# Estimates from a network trained on simulations for materials that may not exist (not simulated directly)

We ran ML-r2SCAN+rVV10 on 1L PtSe₂ contacted by As (01-12) and found that its ideal work of separation (unrelaxed) is 0.37 J m⁻².
We ran ML-r2SCAN+rVV10 on the neutral oxygen vacancy (VO) in monoclinic Bi1 Cs1 O2 [#14] (O-rich) and found that its E_f is 3.18 eV.